Values estimated by a neural network for real and hypothetical materials (not calculations)

crystal	symmetry	case	theory	remark	result
amorphous SiO2/HfO2 gate stack with 75% V–25% Al oxide dipole layer	-	-	ML-DFT (r2SCAN)	a learned potential made the glass; this method failed a lab check; the HfO2 is largely crystalline	shift in threshold voltage -0.069 V
Ra16Ru3O20	Immm, no. 71	-	ML-DFT (r2SCAN)	-	shear modulus 34.9 GPa
Li2ZnF4	Imma, no. 74	-	ML-DFT (r2SCAN)	-	hole effective mass m_h* 3.5 m_0
PdF4(110) on BiOCl(001)	-	-	ML-r2SCAN+rVV10	this method failed a lab check	separation work 0.32 J/m2
P42/mnm MoO2(100) on Fm-3m BaO(100)	-	-	ML-r2SCAN+rVV10 with HSE06 band edges	this method failed a lab check	n-SBH 2.64 eV
Sb2SiS6	C2/c, no. 15	(31-1) face	ML-DFT (r2SCAN)	-	γ_surf 0.13 J/m2
Sr3Cu3Zn2	Cmcm, no. 63	-	ML-DFT (r2SCAN)	-	predicted energy band gap 0.00 eV
Zr2Ir7	R-3m, no. 166	-	ML-DFT (r2SCAN)	-	plasma energy 3.27 eV
MgHfSi2O7	Imma, no. 74	-	ML-DFT (r2SCAN)	-	electron band mass 0.70 m_0
Ta	Im-3m	dilute Ga solute	ML-DFT (r2SCAN)	-	E_sol relative to the pure solute element -0.40 eV
Tm3ErS6	R-3, no. 148	-	ML-hybrid DFT (HSE06)	4f levels left out	predicted energy band gap 3.56 eV
amorphous Hf0.5Zr0.41La0.09O1.96	-	-	ML-r2SCAN+rVV10	a learned potential made the glass	Young's modulus E 136 GPa
ordered CrIn1.5Ga0.5GeS4	Pc, no. 7	-	ML-DFT (r2SCAN)	-	shear modulus 21.4 GPa
Ca2CrTaO6	C2/m	at 300 K	ML-r2SCAN+U	-	isotopically pure lattice thermal conductivity 6.7 W/(m·K)
Ag2Y2Te3Se	C2	neutral Ag vacancy, Ag-rich	ML-r2SCAN+rVV10	-	formation energy E_f 0.36 eV
YHfSbO6	P-31c, no. 163	-	ML-DFT (r2SCAN)	-	high-frequency dielectric constant 3.86
Na2BeSnS4	I-4, no. 82	(100) face	an ML model of the study of adsorption in HSE06+D4 (starting from r2SCAN's structures)	-	HSE06-D4 adsorption energy of OH 0.46 eV
Rb3Li2GaMo4O16	I-42d, no. 122	-	ML-hybrid DFT (HSE06)	-	predicted energy band gap 5.78 eV
Li6NbTeF6	Pmmm, no. 47	-	ML-r2SCAN+rVV10	-	predicted energy band gap 1.05 eV
Ba6IrCu2	Pnnm, no. 58	-	ML-DFT (r2SCAN)	-	bulk modulus K 13.5 GPa
Rb4TeO5	P-1, no. 2	(1-10) face	ML-r2SCAN+U	-	valence band maximum below the vacuum level 3.10 eV
Rb2SiCl4Se2	Fmmm	-	ML-r2SCAN+U+rVV10	-	predicted energy band gap 2.18 eV
BeGaSiP3	P222, no. 16	-	ML-r2SCAN+rVV10	-	hole effective mass m_h* 0.48 m_0
Na4MgF6	R-3c, no. 167	-	ML-DFT (r2SCAN)	-	bulk modulus K 50.0 GPa
YAuAg5	P4/mmm	-	ML-r2SCAN+rVV10	-	bulk modulus K 99 GPa
MgCo4NiO8	Pbca, no. 61	-	ML-r2SCAN+U	-	high-frequency dielectric constant 6.11
La2AuPdSb2	P-6m2, no. 187	-	ML-DFT (r2SCAN)	-	bulk modulus K 80 GPa
ordered Mg0.25Zn0.75S	P-43m, no. 215	Fe dopant on a Zn site (Fe_Zn), under the most favorable growth conditions for the defect	ML-r2SCAN with HSE06 band edges	further charges may be stable	defect formation enthalpy with the Fermi energy at midgap 0.23 eV
MgSnTe2	R-3m, no. 166	-	ML-r2SCAN+rVV10	-	electron band mass 0.226 m_0
Mg7RhZn2	P3m1, no. 156	-	ML-DFT (r2SCAN)	-	plasma energy 5.35 eV
SrSn2As2(0001)/cubic CdSe(111)A contact	-	-	ML-r2SCAN+rVV10 with HSE06 band edges	this method failed a lab check	n-SBH 0.05 eV
amorphous Ge0.74Te0.15Sb0.11	-	-	ML-hybrid DFT (HSE06)	a learned potential made the glass	predicted energy gap excluding band tails 1.33 eV